Surrogate-model predictions

[ML-HSE06] indium gallium zinc oxide InGaZnO4 [#10], Al_Zn-Cd_In complex, ordered mixed crystal: binding energy (positive if they attract) (Fermi level at the valence band's top) = -0.01 eV